Machine-learning estimates, not calculations

With ML-r²SCAN+rVV10, we obtain for a C2/c Cu6Sn5(110)/P63/mmc Co(0001) junction a work of separation of 2.64 J/m².